Neural-network predictions for possibly hypothetical materials (not simulated directly)

Crystal, Symmetry, System, Functional, Remark, Result
"non-crystalline As–Sb–Te (26 at.% As, 4 at.% Sb and 70 at.% Te)", -, -, ML-r2SCAN+D3, a learned potential made the glass, formation energy 0.11 eV/atom
AgCl(110)/AgGaS₂(110) interface, -, -, ML-r2SCAN+rVV10 with HSE06 band edges, -, valence offset (film less substrate) -0.51 eV
amorphous Al42Y40Si10Sr8 oxide, -, -, an ML model of a learned potential, -, density 3.99 g/cm³
Au₂BaGeS₄, No. 23, "S_Ba, in the growth regime where the defect forms most readily", ML-r2SCAN with HSE06 band edges, further charges may be stable, formation energy with Fermi level in mid gap 1.19 eV
Co14IrPt, P4/mmm, -, ML-r²SCAN, -, plasma frequency 5.41 eV
monolayer BiOCl on PtTe, -, -, ML-r2SCAN+rVV10, -, unrelaxed work of separation 0.23 J/m²
P63/mmc Er(10-10) on F-43m InAs(110), -, -, ML-r2SCAN+rVV10, this method failed a lab check, work of separation 2.39 J/m²
CuBe4, I4/m, -, ML-r²SCAN, -, resistivity at 300 K 6.2 μΩ cm